A fitted model's guesses (not calculations).

When CdV2(Ge2O7)2 [P-1] is calculated with ML-r²SCAN+U and HSE06, the electronic permittivity is 3.44. We ran ML-hybrid DFT (HSE06) on yttrium tantalate [No. 12] and found that its electronic permittivity is 3.59. We ran ML-hybrid DFT (HSE06) on BaHf4N6 [Cmcm] and found that its electronic permittivity is 7.85. When Sr2Ca2P2O [No. 139] is calculated with ML-r²SCAN and r²SCAN+rVV10, the electronic permittivity is 6.37.